Estimates for ideal, clean interfaces

When hexagonal NiSb(0001) covered by ζ-Fe2N-type W2C(101) is calculated with ML-r2SCAN+rVV10, the ideal work of separation is 4.21 J/m².
When the Ir(111)/PdSi(111) interface is calculated with ML-r2SCAN+rVV10 (remark: this method has passed no lab check, and failed one on pairs that react), the ideal work of separation is 3.67 J/m².
We ran ML-r2SCAN+rVV10 on tetragonal GeO2(101) covered by cubic C(111) and found that its ideal work of separation is 5.34 J/m².
We ran ML-r2SCAN+rVV10 on Immm Nb3B4(101) on Pm-3m PdCu3(110) and found that its ideal work of separation is 4.2 J/m².